potassium selenide (KSe)    ML-estimated lattice thermal conductivity    0.37 W/mK
Hint: Sb<sub>2</sub>MoCl has an ML-estimated lattice part of the thermal conductivity of 10.2 W/m·K.